## rhombohedral CaTl2O(CoO3)2 in No. 167
ML-DFT (r2SCAN) results
average linear thermal expansion coefficient at 300 K: 9.5 ppm/K

## monoclinic Ag2Sn9Te12Au in No. 12
ML-r²SCAN+rVV10 results
average linear thermal expansion coefficient at 300 K: 17.2 ppm/K

## orthorhombic MnNi4 in No. 65
ML-r²SCAN, quasi-harmonic to first order results
r²SCAN orientation-averaged coefficient of linear thermal expansion at 300 K: 11.4 ppm/K

## GeB6CP6 in R3m
ML-r²SCAN+rVV10, quasi-harmonic to first order results
r²SCAN orientation-averaged coefficient of linear thermal expansion at 300 K: 3.3 ppm/K

## hexagonal NiFe3 in No. 187
ML-DFT (r2SCAN) results
average linear thermal expansion coefficient at 300 K: 13.1 ppm/K

## Ta4B5 in I4/m
ML-r²SCAN, quasi-harmonic to first order results
r²SCAN orientation-averaged coefficient of linear thermal expansion at 300 K: 5.0 ppm/K

## triclinic La2Nb4GeSe4S8 in No. 2
ML-DFT (r2SCAN) results
average linear thermal expansion coefficient at 300 K: 10.5 ppm/K

## Ti2Ta4In3C3 in C2/c
ML-r²SCAN, quasi-harmonic to first order results
r²SCAN orientation-averaged coefficient of linear thermal expansion at 300 K: 7.1 ppm/K

## orthorhombic K3WN3 in No. 63
ML-DFT (r2SCAN) results
average linear thermal expansion coefficient at 300 K: 18.8 ppm/K

## trigonal AgCu2Sc3S6 in No. 157
ML-r²SCAN+rVV10 results
average linear thermal expansion coefficient at 300 K: 11.5 ppm/K

## hexagonal Nb3Te4 in No. 176
ML-DFT (r2SCAN) results
average linear thermal expansion coefficient at 300 K: 10.2 ppm/K

## orthorhombic Ba6Sr4Ni5Te5O30 in No. 71
ML-DFT (r2SCAN) results
average linear thermal expansion coefficient at 300 K: 11.4 ppm/K